AlP(110)/Re2P interface
functional: ML-r²SCAN with HSE06 band edges
remark: this method failed a lab check
electron barrier: 0.68 eV

O-terminated diamond(100)/Ti3Ga interface
functional: ML-r²SCAN with HSE06 band edges
remark: this method failed a lab check
electron barrier: 2.86 eV

Si(100)/CrSi interface, with interfacial Er
functional: ML-r²SCAN with HSE06 band edges
remark: this method failed a lab check; 4f levels left out
electron barrier: 0.38 eV

O-terminated diamond(110)/MgRh interface
functional: ML-r²SCAN with HSE06 band edges
remark: this method failed a lab check
electron barrier: 3.76 eV

ScIr on Si(001)
functional: ML-r²SCAN with HSE06 band edges
remark: this method failed a lab check
electron barrier: 0.21 eV

β-Ga2O3(001)/Ti5Ge3 interface
functional: ML-r²SCAN with HSE06 band edges
remark: this method failed a lab check
electron barrier: -0.03 eV

α-Ga2O3(0001)/LaRh2 interface
functional: ML-r²SCAN with HSE06 band edges
remark: this method failed a lab check
electron barrier: 0.40 eV

AlN(0001)/RhAs interface
functional: ML-r²SCAN with HSE06 band edges
remark: this method failed a lab check
electron barrier: 2.35 eV